## Zn2GeSb2 [I4cm, no. 108]
ML-r²SCAN+rVV10 results
unscreened plasma frequency: 2.1 eV

## Ca3PdIn3 [C2/m, no. 12]
ML-DFT-r2SCAN results
unscreened plasma frequency: 3.5 eV

## BaPd2Sn3 [Cmcm, no. 63]
ML-DFT-r2SCAN results
unscreened plasma frequency: 3.3 eV

## La2FeCo [R3m]
ML-r²SCAN+rVV10 results
unscreened plasma frequency: 2.3 eV

## La12Sc8Te15Se5 [Cmmm]
ML-r²SCAN+rVV10 results
unscreened plasma frequency: 2.6 eV

## Li2Zr9Cu15SbP12 [P1, no. 1]
ML-DFT-r2SCAN results
unscreened plasma frequency: 1.8 eV

## MgCo [R-3m, no. 166]
ML-DFT-r2SCAN results
unscreened plasma frequency: 4.6 eV

## Mg5GaIn6 [Cmmm, no. 65]
ML-DFT-r2SCAN results
unscreened plasma frequency: 8.2 eV